Estimated by a model fitted to DFT

## α-aluminum(III) oxide, Be-O pair (Be_{Al}–O_{i})
ML-predicted HSE06 results
remark: shallow levels aren't counted
(0/-1) charge transition level below the CBM: 5.99 eV

## 4H-carborundum (#186), Si-Zn pair (Si_{C}–Zn_{C})
estimated HSE06 results
remark: shallow levels aren't counted
(+1/0) charge transition level below the CBM: 2.3 eV

## HfSiO4 (I41/amd), Sb on Hf's site next to interstitial Co
estimated HSE06 results
remark: shallow levels aren't counted
(+3/+2) charge transition level below the CBM: 4.89 eV

## wurtzite BeO (P63mc), W on Be's site next to interstitial F
surrogate HSE06 results
remark: shallow levels aren't counted
(-1/-2) charge transition level below the CBM: 1.22 eV